| crystal | space group | system | functional | antisite pair formation energy (nearby sites) [eV] |
|---|---|---|---|---|
| ordered Ga₀.₂₅Sc₀.₇₅N | Pm3̄m | Ga–Sc antisite pair, charge: 0 | ML-DFT (r2SCAN) | 0.52 |